# Surrogate-model predictions

Compound  Symmetry  Functional  Density [g/cm³]
Os<sub>6</sub>Rh<sub>5</sub>  Immm  ML-r²SCAN  17.9